Machine-learning estimates, not calculations

Task: estimate the surrogate r²SCAN+rVV10 result for MoP(0001) on top of CoSi(111).
Answer: ideal work of separation (W_sep) 4.8 J m⁻²

Task: estimate the surrogate r²SCAN+rVV10 result for Mo2C(101) on top of NbAs(101).
Answer: ideal work of separation (W_sep) 3.9 J m⁻²

Task: estimate the surrogate r²SCAN+rVV10 result for Nb5N6(10-10) on top of PrHg(100).
Answer: ideal work of separation (W_sep) 3.7 J m⁻²

Task: estimate the surrogate r²SCAN+rVV10 result for Nb5Si3(100) on top of MgTe2(100) (remark: this method failed a lab check: work of separation).
Answer: ideal work of separation (W_sep) 2 J m⁻²